Rough figures, taken from calculations and perturbed at random

monoclinic HfO2, complex of substitutional zirconium on the hafnium sublattice and interstitial copper by approximate HSE06 => transition level above valence band (+1/-1) 4.86 eV